Estimates, from a fitted model

compound | ML-estimated volume per atom V₀ [Å³]
HClO4: 12.6
Li2(SO2)3(As2O7)2: 12.0
KY0.25Al0.75S2: 26
Rb3Sr3GaSb4: 38
RuSF9: 13.8
MgKI3: 37
CrV2S4: 15.8
Fe7Sb10F8O18: 15.1
Mn5V2Sn3O16: 12.0
Sr3GeI2: 38
SnH7Ce2Cl3N2: 15.0
AlAsH5NO5: 9.3
Cs2TaI6: 43
SiCoW: 12.4
Ca2Y5VS12: 21
BH4RuC5O5Br: 13.2
OBrF3: 15.7
TiMn2OF6: 12.3
RbFeI3: 37
ZrNi5Gd2O10: 11.2
YMg2TlSe5 (Cmc21): 26
V11Ge: 13.8
Ce5Pb3I: 32
LaHf6N9 (Cmcm): 12.8
LaRhIn: 23
Lu2O6S: 11.8
Pr3Al4Cu4: 19.5
Ba5BiO6: 20
Er5Al3Co3Ge4: 18.2
LiNa2Fe4WO9: 11.0
PO2: 13.5
BaGePtO5: 14.8